ML estimates for known or invented materials (not simulated directly):

* BaV2Sb2 in Pmm2, (132) surface: ML-r2SCAN surface formation energy 0.68 J m⁻²
* Ga2BiAs in I-42d, (102) slab: ML-r2SCAN+rVV10 surface formation energy 0.64 J m⁻²
* Mg3Zn4 in R-3, (21-34) surface: ML-r2SCAN+rVV10 surface formation energy 0.94 J m⁻²
* Au4ZnAl in C2/c, (11-1) slab: ML-r2SCAN surface formation energy 0.89 J m⁻²
* Tl4Y3BiS8 in R-3m, (01-12) slab: ML-r2SCAN surface formation energy 0.36 J m⁻²
* SrCaZnF6 in P-31c, (30-31) surface: ML-r2SCAN surface formation energy 0.58 J m⁻²
* Fe2Pd6Cu in Fmmm, (100) slab: ML-r2SCAN surface formation energy 1.74 J m⁻²
* NiCu6Sb in Fm-3m, (100) slab: ML-r2SCAN surface formation energy 1.28 J m⁻²
* Hf2FeRu in P4/mmm, (001) slab: ML-r2SCAN surface formation energy 2.54 J m⁻²
* Sn2P2Se6 in P21/c, (001) slab: ML-r2SCAN surface formation energy 0.13 J m⁻²
* Sc2Sn5 in Pmmn, (110) slab: ML-r2SCAN surface formation energy 0.80 J m⁻²
* RbSc5S8 in C2/m, (100) slab: ML-r2SCAN+rVV10 surface formation energy 0.58 J m⁻²